Surrogate-model predictions

Scandium at a silicon site beside a phosphorus atom occupying a nitrogen site in orthorhombic Si2N2O was studied in estimated HSE06 (remark: shallow levels aren't counted), where its +3/+1 ionization level above the VBM equals 0.81 eV.